| Formula | Method | Remark | Work of separation [J/m²] |
|---|---|---|---|
| X1 oxyorthosilicate-structured La$_2$SiO$_5$($\bar{1}$01) with an In(101) overlayer | ML-r2SCAN+rVV10 | this method failed a lab check | 0.61 |